Output of a DFT surrogate for known or invented materials (not first-principles results).

amorphous Hf43La39Pb12Si6 oxide | ML-r2SCAN meta-GGA (remark: a learned potential made the glass) | total dielectric constant (electronic + ionic): 21.5
melt-quenched amorphous Y$_{0.43}$Zr$_{0.27}$La$_{0.22}$Al$_{0.08}$O$_{1.635}$ | ML-r2SCAN meta-GGA (remark: a learned potential made the glass) | total dielectric constant (electronic + ionic): 21.0
melt-quenched amorphous Ba$_{0.52}$Pb$_{0.27}$Ge$_{0.21}$O$_{1.21}$ | ML-r2SCAN meta-GGA (remark: a learned potential made the glass) | total dielectric constant (electronic + ionic): 14.5
melt-quenched amorphous Hf$_{0.9}$Si$_{0.07}$Al$_{0.03}$O$_{1.985}$ | ML-r2SCAN meta-GGA (remark: a learned potential made the glass) | total dielectric constant (electronic + ionic): 17.5
melt-quenched amorphous Si$_{0.77}$Al$_{0.1}$Ca$_{0.08}$Y$_{0.05}$O$_x$N$_y$ (N/(N+O) = 0.33) | ML-r2SCAN meta-GGA (remark: a learned potential made the glass) | total dielectric constant (electronic + ionic): 7.24
melt-quenched amorphous Al$_{24}$Ge$_{38}$Sb$_{15}$Se$_{23}$ | ML-r2SCAN meta-GGA (remark: a learned potential made the glass) | total dielectric constant (electronic + ionic): 18.4
melt-quenched amorphous In$_{0.41}$Zn$_{0.39}$W$_{0.1}$Ga$_{0.1}$O$_{1.455}$ | ML-r2SCAN meta-GGA (remark: a learned potential made the glass) | total dielectric constant (electronic + ionic): 15.7
amorphous Mg66Bi27Y7 oxide | ML-r2SCAN meta-GGA (remark: a learned potential made the glass) | total dielectric constant (electronic + ionic): 15.7